Surrogate-model predictions

With ML-estimated r2SCAN+rVV10, we obtain for Fddd TiSi2(010) on P6/mmm MgB2(10-11) a work of separation of 2.52 J/m².
With ML-estimated r2SCAN+rVV10, we obtain for I-42m Cu2CdSnTe4(103) on R-3m RbSmO2(0001) a work of separation of 0.54 J/m².